Compound  Space group  System  Method  Remark  Result
BaScAgSe3  P21/m  (10-1) surface plane, from the bulk band edges  ML-HSE  -  ionization potential (IP) 3.52 eV
ThNi2(10-10)/TeO2(100)  -  -  ML-r2SCAN+rVV10  this method failed a lab check  work of separation 4.65 J/m^2
LaAl2As3  Cmc21  temperature: 300  ML-r²SCAN  -  direction-averaged phonon thermal conductivity of the isotopically pure crystal at 300 K from the Boltzmann transport equation with r2SCAN 3.5 W/mK
a-ZrTeS (atomic ratio Zr:Te:S = 6:74:20)  -  -  ML-r2SCAN+rVV10  a learned potential made the glass  Young's modulus E 19.7 GPa